Estimates, from a fitted model

Columns: ML-estimated volume per atom [Å^3]; ML-estimated rigidity modulus [GPa]; ML-estimated polycrystalline bulk modulus [GPa]
CdSbClO2 | 18.01 20.9 47.2
PrAs4Rh6 | 15.71 67 170
LaNbO3 | 13.19 76 167
Li5W3O5F19 | 12.05 20.6 27.2
Ho2Si3Se3 | 22.0 37.0 61
O7H7Cl5Co | 13.94 7.8 15.0
GdRhC (gadolinium rhodium carbide) | 16.26 49.7 147
Ca4Ga2Te2Se5 | 27.2 20.0 38.2